Values estimated by a neural network for real and hypothetical materials (not simulated directly).

| formula | space group | case | theory | migration barrier [eV] |
|---|---|---|---|---|
| calcium silicide Ca3Si2 | P4/mbm, #127 | calcium vacancy hopping, path: the easiest | ML-r2SCAN on a learned potential's paths | 0.6 |